# Approximate values from a learned model (not first-principles results)

formula & space group & functional & elastic constant C$_{13}$ [GPa] \\
\hline
AsNiSbSn & #24 & ML-r2SCAN+rVV10 & 60 \\